Machine-learning estimates (not calculations).

* Cd2GeSiP4 [I-4], at 300 K: ML-DFT (r2SCAN) lattice thermal conductivity of a polycrystal with 100 nm grains 3.88 W/m-K
* Mn4Fe3S7 [P2_1], evaluated at temperature T = 300 K: ML-DFT (r2SCAN) lattice thermal conductivity of a polycrystal with 100 nm grains 1.96 W/m-K
* RbCo2F5 [Imma], at 300 K: ML-DFT (r2SCAN) lattice thermal conductivity of a polycrystal with 100 nm grains 1.65 W/m-K
* ordered Ga0.875Al0.125P [F-43m], evaluated at temperature T = 300 K: ML-DFT (r2SCAN) lattice thermal conductivity of a polycrystal with 100 nm grains 14.4 W/m-K
* AgAlW2O8 [P1], evaluated at temperature T = 300 K: ML-DFT (r2SCAN) lattice thermal conductivity of a polycrystal with 100 nm grains 1.41 W/m-K
* K2AgAlAs2 [Ibam], evaluated at temperature T = 300 K: ML-r²SCAN+rVV10 lattice thermal conductivity of a polycrystal with 100 nm grains 1.06 W/m-K
* Y2ScH3O3 [Imm2], evaluated at temperature T = 300 K: ML-DFT (r2SCAN) lattice thermal conductivity of a polycrystal with 100 nm grains 7.2 W/m-K
* RbTcO4 [I41/a], at 300 K: ML-DFT (r2SCAN) lattice thermal conductivity of a polycrystal with 100 nm grains 0.69 W/m-K